ML-r2SCAN+U gives Ni2Co4PuLuAs2O16 (space group P1, no. 1) (remark: without LO-TO splitting) a top optical phonon of 733 cm⁻¹.
ML-r2SCAN+rVV10 gives ZrTiVTe4S2 (space group P63/m) (remark: without LO-TO splitting) a top optical phonon of 376 cm⁻¹.